Estimates from a network trained on simulations for materials that may not exist (not calculations):

We ran ML-DFT-r2SCAN on Al2CuPtSe2O2 (P-1) (at 300 K) and found that its isotopically pure lattice thermal conductivity is 4 W/(m K).
When K9Na4HgAs3P2 (P1) is calculated with ML-r2SCAN+rVV10, the mean lattice thermal conductivity with one isotope of each element at 300 K by the Boltzmann equation in r2SCAN is 0.6 W/(m K).
When CaB2O4 (Pbcn, #60) (T/K = 300) is calculated with ML-DFT-r2SCAN, the isotopically pure lattice thermal conductivity is 5 W/(m K).
We ran ML-DFT-r2SCAN on CaH2 (P41212) and found that its mean lattice thermal conductivity with one isotope of each element at 300 K by the Boltzmann equation in r2SCAN is 12 W/(m K).
When Ra3LaGaSiO8 (Pc, #7) (temperature: 300) is calculated with ML-DFT-r2SCAN, the mean lattice thermal conductivity with one isotope of each element at 300 K by the Boltzmann equation in r2SCAN is 0.9 W/(m K).
When Ra2SrPd3S6 (P1) is calculated with ML-r2SCAN+rVV10, the mean lattice thermal conductivity with one isotope of each element at 300 K by the Boltzmann equation in r2SCAN is 1.1 W/(m K).
When Cs4Sr4(AsO3)3(BO3) (R3, #146) (T/K = 300) is calculated with ML-DFT-r2SCAN, the isotopically pure lattice thermal conductivity is 0.7 W/(m K).
When Mg3In2GaP3Se3 (P-1, #2) is calculated with ML-DFT-r2SCAN, the mean lattice thermal conductivity with one isotope of each element at 300 K by the Boltzmann equation in r2SCAN is 8 W/(m K).
When Ca2TiWO6 (P-1) (at 300 K) is calculated with ML-r2SCAN+U, the isotopically pure lattice thermal conductivity is 6 W/(m K).
We ran ML-r2SCAN+rVV10 on Rb2SnAs2 (I-4, #82) (T/K = 300) and found that its isotopically pure lattice thermal conductivity is 0.6 W/(m K).
When Cu2HgO4 (Pbcm, #57) is calculated with ML-DFT-r2SCAN, the mean lattice thermal conductivity with one isotope of each element at 300 K by the Boltzmann equation in r2SCAN is 7 W/(m K).
When Ag2Ga2SiS6 (C2/m) (at 300 K) is calculated with ML-DFT-r2SCAN, the isotopically pure lattice thermal conductivity is 1.6 W/(m K).